Estimated by a model fitted to DFT

1. magnesium oxide, pair made of an As-for-Mg substitution and interstitial Li: ML-estimated HSE06 E_bind (positive if bound) for As_Mg[−] + Li_i[+] ⇌ (As_Mg–Li_i)[0] 0.93 eV